Surrogate-model predictions

ferroelectric orthorhombic hafnium oxide, (Zr_Hf + W_Hf) complex
functional: surrogate HSE06
remark: shallow levels aren't counted
ε(0/+1) − Ev: 3.46 eV